Surrogate-model predictions

surrogate HSE06 predicts that a Cu_i-Li_i pair in monoclinic hafnium oxide (P21/c, No. 14) has a complex binding energy for neutral pair from neutral constituents (positive = bound) of 1.39 eV.

ML-estimated HSE06 predicts that an As_O-F_O pair in hexagonal lanthanum oxide (P-3m1, No. 164) has a complex binding energy for EF = Ev + Eg/2 (positive = bound) of 0.37 eV.

surrogate HSE06 gives a Cu_Sn-Nb_Sn pair in tetragonal rutile tin dioxide a complex binding energy for n-type limit, EF = Ec (positive = bound) of 1.93 eV.

surrogate HSE06 gives an Y_Ga-Li_i pair in wurtzite gallium nitride (P63mc, No. 186) a complex binding energy for neutral pair from neutral constituents (positive = bound) of 0.11 eV.

ML-predicted HSE06 gives Ge on Ti's site next to Lu on Ti's site in rutile TiO2 (P42/mnm) a complex binding energy for neutral pair from neutral constituents (positive = bound) of 0.09 eV.

estimated HSE06 gives O on N's site next to Si on N's site in wurtzite AlN (P63mc) a complex binding energy for O_N^+ + Si_N^0 ⇌ (O_N-Si_N)^+ (positive = bound) of 0.21 eV.

ML-HSE06 gives Cl on C's site next to interstitial Na in 4H-SiC (P63mc) a complex binding energy for Cl_C^3+ + Na_i^+ ⇌ (Cl_C-Na_i)^4+ (positive = bound) of -1.29 eV.

ML-predicted HSE06 predicts that a Cd_Ga-v_Zn pair in InGaZnO4 (IGZO) (P2/m, No. 10) (atomically ordered alloy) has a complex binding energy for Cd_Ga^- + v_Zn^- ⇌ (Cd_Ga-v_Zn)^2- (positive = bound) of -0.04 eV.

ML-predicted HSE06 predicts that La on Zr's site next to Zn on Hf's site in HfZrO4 (Pc) (an ordered alloy) has a complex binding energy for La_Zr^+ + Zn_Hf^+ ⇌ (La_Zr-Zn_Hf)^2+ (positive = bound) of 1.08 eV.

surrogate HSE06 gives Be on In's site next to interstitial Ni in bixbyite In2O3 (Ia-3) a complex binding energy for Be_In^- + Ni_i^2+ ⇌ (Be_In-Ni_i)^+ (positive = bound) of 1.93 eV.

estimated HSE06 predicts that an Ag_Si-O_i pair in diamond cubic silicon (Fd-3m, No. 227) has a complex binding energy for Ag_Si^+ + O_i^0 ⇌ (Ag_Si-O_i)^+ (positive = bound) of 0.64 eV.

ML-estimated HSE06 predicts that a B_Al-Ca_La pair in rhombohedral lanthanum aluminate has a complex binding energy for B_Al^2+ + Ca_La^0 ⇌ (B_Al-Ca_La)^2+ (positive = bound) of 0.48 eV.

surrogate HSE06 gives a F_O-Co_i pair in ZrSiO4 (zirconium silicate) (I41/amd, No. 141) a complex binding energy for F_O^- + Co_i^+ ⇌ (F_O-Co_i)^0 (positive = bound) of 1.37 eV.

ML-estimated HSE06 predicts that a F_O-Te_O pair in α-quartz silica (P3221, No. 154) has a complex binding energy for F_O^+ + Te_O^+ ⇌ (F_O-Te_O)^2+ (positive = bound) of -0.09 eV.

ML-HSE06 gives a Hf_Ge-La_Ge pair in diamond-cubic germanium (Fd-3m, No. 227) a complex binding energy for EF = Ev + Eg/2 (positive = bound) of 0.08 eV.

ML-predicted HSE06 predicts that a Sc_Zr-O_i pair in monoclinic zirconia (P21/c, No. 14) has a complex binding energy for Sc_Zr^- + O_i^+ ⇌ (Sc_Zr-O_i)^0 (positive = bound) of 0.54 eV.